Approximate values from a learned model for known or invented materials (not simulated directly)

B$_{7}$Be$_{3}$N$_{7}$Te$_{3}$ [P$\bar{1}$, #2], single Te ↔ B site swap, charge: 0 by ML-r²SCAN -> E$_{f}$ (close antisite pair) 6.6 eV
Ba$_{3}$BeCoO$_{6}$ [Cm, #8], single Ba ↔ Be site swap, charge: 0 by ML-r2SCAN+U -> E$_{f}$ (close antisite pair) 3.9 eV
double perovskite Ca$_{2}$CrO$_{6}$Sb, single Cr ↔ Sb site swap, charge: 0 by ML-r2SCAN+U -> E$_{f}$ (close antisite pair) 1.0 eV
ZnTa2O6 [R3], O and Zn on each other's sites, charge: 0 by ML-r²SCAN -> E$_{f}$ (close antisite pair) 5.8 eV
In$_{5}$P$_{3}$Te$_{3}$ [Pc, #7], single In ↔ Te site swap, charge: 0 by ML-r²SCAN -> E$_{f}$ (close antisite pair) 2.2 eV
FeSnZn$_{2}$ [P4/mmm, #123], single Sn ↔ Zn site swap, charge: 0 by ML-r²SCAN -> E$_{f}$ (close antisite pair) 0.4 eV
Ca$_{3}$Ga$_{3}$Ge$_{2}$NbO$_{14}$ [P321, #150], single Ga ↔ Ge site swap, charge: 0 by ML-r²SCAN -> E$_{f}$ (close antisite pair) 0.7 eV
Fr$_{4}$O$_{7}$PdSe [P4/mcc, #124], single Pd ↔ Se site swap, charge: 0 by ML-r²SCAN -> E$_{f}$ (close antisite pair) 2.4 eV
ordered CaTe$_{0.5}$Se$_{0.5}$ [P3m1, #156], single Te ↔ Ca site swap, charge: 0 by ML-r2SCAN+rVV10 -> E$_{f}$ (close antisite pair) 6.1 eV
Al$_{3}$LaPd [I4mm, #107], single Al ↔ Pd site swap, charge: 0 by ML-r²SCAN -> E$_{f}$ (close antisite pair) 0.2 eV
Ba$_{3}$Bi$_{2}$CaO$_{9}$ [C2/c, #15], single Ba ↔ Ca site swap, charge: 0 by ML-r²SCAN -> E$_{f}$ (close antisite pair) 2.5 eV
Y4In3Ga [Pmm2], Y and Ga on each other's sites, charge: 0 by ML-r²SCAN -> E$_{f}$ (close antisite pair) 2.4 eV